Provenance: each value below was estimated by a machine-learned model emulating the named method, and none was calculated or measured. Some random noise has been added.

In the case of S on the Si sublattice at the Si(110) face beneath a layer of ZrSi2 (remark: an idealized interface), the segregation energy (minimum dopant energy over interface sites minus its energy within the semiconductor) from ML-r2SCAN is about -2.1 eV.
Note on one H atom in an interstitial position where a-Hf0.7Al0.3O1.59N0.18 meets SiGe(001) (remark: an idealized interface; a learned potential made the glass): minimum segregation energy (interface minus semiconductor interior, at the most favourable site) with ML-r2SCAN is -1.2 eV.
Based on ML-r2SCAN, the bulk-to-interface segregation energy for Ta at an interstitial site sitting between the VGe2 film and the Si(001) surface (remark: an idealized interface) is estimated at about -1.7 eV.
ML-r2SCAN | H at an interstitial site at the interface that Si(001) forms with RhGa (remark: an idealized interface) | solute segregation energy (energy with the dopant at its preferred interface site less that with it in the semiconductor) | -0.95 eV
Note that the ML-r2SCAN segregation energy (final minus initial energy as the dopant leaves the semiconductor interior for the best interface site) for substitutional Se placed at the alpha-FeSi2-on-Ge(001) interface (remark: an idealized interface) is -2.4 eV.
Going by ML-r2SCAN, the segregation energy per atom (most stable interface position minus a position inside the semiconductor) for the N-on-Si substitution at the buried interface of ZrCr2-covered Si(001) (remark: an idealized interface) should be -3.2 eV.
What does ML-r2SCAN give for the segregation energy per atom (most stable interface position minus a position inside the semiconductor) of one Sc atom in an interstitial position at the plane of contact between Pb and Si(001) (remark: an idealized interface)? -2.3 eV.
The dopant segregation energy (positive if the dopant prefers the semiconductor interior to every interface site) obtained with ML-r2SCAN for an extra Hf atom between lattice sites where BaGe6 meets Si(110) (remark: an idealized interface) is about -1.28 eV.
The value we adopt for the ML-r2SCAN interface segregation energy (lowest-energy interface site minus semiconductor bulk site) of a substitutional In atom at the Ge(111) face beneath a layer of CoSi (remark: an idealized interface) is -1.3 eV.
Based on ML-r2SCAN, the solute segregation energy (energy with the dopant at its preferred interface site less that with it in the semiconductor) for the As-on-Si substitution at the plane of contact between a-Hf0.7Ga0.3O1.85 and SiGe3(001) (remark: an idealized interface; a learned potential made the glass) is estimated at about -0.4 eV.
Next is a single Zn atom replacing Si at the interface of SiGe(110) with an overlayer of Sb (remark: an idealized interface), where ML-r2SCAN puts the best-site segregation energy at -0.7 eV.
If ML-r2SCAN is used for an extra Pt atom between lattice sites at the boundary between Si(110) and a film of Ni3Ge (remark: an idealized interface), the resulting dopant segregation energy (positive if the dopant prefers the semiconductor interior to every interface site) is -1.6 eV.
In the case of a substitutional Ga atom at the buried interface of a-ScTaO4-covered Si(001) (remark: an idealized interface; a learned potential made the glass), the interfacial dopant segregation energy from ML-r2SCAN is -0.1 eV.
Checked the ML-r2SCAN interface segregation energy (referenced to the dopant inside the semiconductor, negative if the best interface site attracts it) for the a-HfTiO4/Si(001) interface with one Be atom in place of a host Si atom (remark: an idealized interface; a learned potential made the glass) and got -1.09 eV.
ML-r2SCAN puts the segregation energy (final minus initial energy as the dopant leaves the semiconductor interior for the best interface site) for interstitial Mn where ErGa2 (relaxed from COD 1525485) meets SiGe(001) (remark: an idealized interface) at -2.8 eV.
Entry for a single Ta interstitial at an interface site in the NbC/Si(001) stack (remark: an idealized interface): ML-r2SCAN bulk-to-interface segregation energy = -2.18 eV.
ML-r2SCAN puts the segregation energy (best interface site versus semiconductor bulk, negative values favour pile-up) for Be substituting for Si at the SiGe(001) face beneath a layer of Pt3Si (cementite type) (remark: an idealized interface) at -0.9 eV.
